Estimated by a model fitted to DFT

crystal	theory	remark	work of interfacial separation [J/m2]
Ni3S2(10-11) on a LiAlGe(110) substrate	ML-estimated r2SCAN+rVV10	this method failed a lab check: work of separation	1.3
Fm-3m LaMg3(100) on P21/c La2Si2O7(011)	ML-estimated r2SCAN+rVV10	this method failed a lab check: work of separation	1.31
YNi2(111) on a Pb(110) substrate	ML-estimated r2SCAN+rVV10	-	2.28
YPt3(111) on a BaNbO3(110) substrate	ML-estimated r2SCAN+rVV10	-	1.78
P4/mmm NbIr(101) on Fdd2 PtF4(010)	ML-estimated r2SCAN+rVV10	this method failed a lab check: work of separation	5.01
LaZn5(0001) on a FeAs2(001) substrate	ML-estimated r2SCAN+rVV10	this method failed a lab check: work of separation	2.31
P6/mmm HfB2(11-20) on P-6m2 LiPd(0001)	ML-estimated r2SCAN+rVV10	-	3.82
LaZn5(0001) on a NdAlO3(0001) substrate	ML-estimated r2SCAN+rVV10	this method failed a lab check: work of separation	1.28